A fitted model's guesses for possibly hypothetical materials (not calculations)

[ML-r2SCAN+U] LiMnVO4 [Cmcm], (010) surface: E_vac − E_VBM = 6.77 eV
[ML-r2SCAN with HSE06's shift] Al₃Si₂₁Se₇₆ glass (remark: a learned potential made the glass; this method failed a lab check): estimated optical band gap (Tauc) = 1.91 eV
[ML-r2SCAN+rVV10 on a learned potential's paths] Sn₆TeSe₂O₁₂ [#16], Se vacancy hopping, ion charge: 2, path: the easiest: diffusion barrier = 1.26 eV
[ML-r2SCAN meta-GGA] Lu₂Mg₂O₅ [#63]: m_h* = 1.76 mₑ
[ML-r2SCAN+rVV10] pyrite-type RuTe₂(100) deposited on CsCl-type NdHg(110), lattice match 2 (remark: this method failed a lab check): work of separation = 1.90 J m⁻²
[ML-r2SCAN meta-GGA] amorphous SiO₂/HfO₂ stack with an oxide layer whose cations are 50% phosphorus and 50% polonium (remark: a learned potential made the glass; this method failed a lab check; the HfO2 is largely crystalline): threshold voltage shift = -1.020 V
[ML-r2SCAN+rVV10] cubic Ar(110) deposited on rhombohedral SnSb₂Te₄(0001) (remark: this method failed a lab check): work of separation = 0.12 J m⁻²
[ML-HSE06 hybrid DFT] MnGe₃I₈ [#166], (101̄1) surface, from the bulk band edges: E_vac − E_VBM = 6.36 eV
[ML-r2SCAN meta-GGA] Zr₃Sc₂Al₃Cd₃Cu₁₃ [#65]: formation energy = -0.24 eV atom⁻¹
[ML-r2SCAN+rVV10] PrIrBr [#164]: shear modulus G = 17.1 GPa
[ML-r2SCAN meta-GGA] ScPt3 [Pm-3m], (100) surface: workfunction = 4.78 eV
[ML-r2SCAN with HSE06's shift] amorphous Sc56Ti22W14Si8 oxide (remark: a learned potential made the glass; this method failed a lab check): estimated optical band gap (Tauc) = 4.29 eV
[ML-G0W0 with spin-orbit coupling] AgNbO₃ [#160]: estimated VBM–CBM gap = 3.16 eV
[ML-r2SCAN meta-GGA] ScIn(BO₃)₂ [#148]: static dielectric constant κ = 10.9
[ML-r2SCAN meta-GGA] Al [Fm-3m], dilute La solute: solution energy relative to the elemental solute = 0.45 eV
[ML-BEEF-vdW, on RPBE's structures] W₅ReSi₁₂ [#65], (310) surface: E_ads(S) from BEEF-vdW = -1.54 eV
[ML-r2SCAN meta-GGA] non-crystalline W₅₄Ba₂₄Al₁₉Co₃ (remark: a learned potential made the glass): mass per unit volume = 9.35 g/cm3
[ML-r2SCAN+rVV10] Si₀.₉Ba₀.₁O₁.₀₇₂N₀.₅₅₂ glass (remark: a learned potential made the glass): elastic modulus = 103 GPa
[ML-r2SCAN meta-GGA] LaPt₄Al₆ [#187]: estimated VBM–CBM gap = 0.00 eV
[an ML model of a calculation of effective masses (r2SCAN on HSE06's structure, without spin-orbit coupling)] La₃ZnGaS₇ [#173]: ⟨m_h*⟩ = 1.22 mₑ
[ML-r2SCAN+U] Li₄AlFe₄BO₁₁ [#2]: m_h* = 5.7 mₑ
[ML-r2SCAN+rVV10] rock-salt KF(100) deposited on rhombohedral Sb₂TeSe₂(0001) (remark: this method failed a lab check): work of separation = 0.19 J m⁻²
[ML-r2SCAN meta-GGA] UZnNi₃Ag₉Rh [#189], (112̄1) surface: meta-GGA (r2SCAN) adsorption energy for *O = -1.33 eV
[ML-r2SCAN+rVV10 with HSE06 band edges] HgMg2Te3 [Cmc21], interstitial Te (remark: further charges may be stable): trap level E_t − E_v (+1/0) = 0.46 eV
[ML-r2SCAN meta-GGA] hexagonal ErMnO₃ [#185]: bulk elastic modulus = 176 GPa
[ML-r2SCAN+rVV10, quasi-harmonic to first order] Rh3Cs2Se2 [R-3m]: r2SCAN-calculated average linear thermal expansivity at room temperature = 19.8 ppm/K
[ML-r2SCAN+rVV10 with HSE06 band edges] cubic GaP(100)/cubic CdS(110) stack: valence band offset of GaP with respect to CdS = 0.87 eV
[ML-r2SCAN with HSE06 band edges] SrGa2O4 [Pna21], Sr on Ga's site (remark: further charges may be stable): trap level E_t − E_v (0/−1) = 1.84 eV
[ML-r2SCAN meta-GGA] Ba6AuO2 [C2/c], neutral Au vacancy, Au-rich: ΔE_f = 1.71 eV
[ML-r2SCAN+rVV10 with HSE06 band edges] Fe(110) contact to single-layer Bi₂Te₃ (remark: this method failed a lab check): E_c − E_F at the interface = -0.71 eV
[ML-r2SCAN meta-GGA] Fe3H [C2221], neutral H vacancy, H-rich: ΔE_f = 0.84 eV
[ML-HSE06+D3] AlAg₃HgSbPS₅ [#2]: estimated VBM–CBM gap = 1.92 eV